Estimates for ideal, clean interfaces

Crystal, Method, Remark, Work of separation [J/m²]
rhombohedral Sb(0001) on top of tetragonal Ti5Te4(110), ML-estimated r2SCAN+rVV10, -, 0.46
orthorhombic YSi(001) on top of cubic TaN(100), ML-estimated r2SCAN+rVV10, -, 1.68
C2/c GdNbO4(010) on P-3m1 Nd2O3(01-11), ML-estimated r2SCAN+rVV10, -, 1.34
P21/m HfTe3(001) on P6/mmm VB2(10-12), ML-estimated r2SCAN+rVV10, -, 1.78
tetragonal TlAlF4(001) on top of triclinic HfZrO4(001) [baddeleyite (001)], ML-estimated r2SCAN+rVV10, -, 0.45
hexagonal Mo2GaC(10-10) on top of rock-salt GdSb(100), ML-estimated r2SCAN+rVV10, -, 1.84
fcc Ag(111) on top of tetragonal ZnF2(110), ML-estimated r2SCAN+rVV10, this method failed a lab check: work of separation, 0.59
Ag(001) bonded to Y-terminated aluminium diboride-type YB2(0001), ML-estimated r2SCAN+rVV10, "this method has passed no lab check, and failed one on pairs that react", 2.44
hexagonal MnAs(10-11) on top of tetragonal MoSi2(101), ML-estimated r2SCAN+rVV10, -, 2.18
cubic HfN(100) on top of aragonite-type LaBO3(101), ML-estimated r2SCAN+rVV10, this method failed a lab check: work of separation, 1.24
cubic Bi2Sn2O7(110) on top of pyrochlore Ca2Nb2O7(110), ML-estimated r2SCAN+rVV10, -, 2.54
WC-type MoP(10-10) on top of monoclinic Ag2SiS3(001), ML-estimated r2SCAN+rVV10, this method failed a lab check: work of separation, 0.71
Fddd TiGe2(010) on Fd-3m ScNi2(111), ML-estimated r2SCAN+rVV10, -, 3.52
orthorhombic BaPdS2(010) on top of orthorhombic SrZnO2(001), ML-estimated r2SCAN+rVV10, -, 1.21
cubic BaNbO3(100) on top of cubic HfN(100), ML-estimated r2SCAN+rVV10, -, 1.69
Chevrel-phase Mo3Te4(01-12) on top of orthorhombic Pb3O4(100), ML-estimated r2SCAN+rVV10, this method failed a lab check: work of separation, 0.45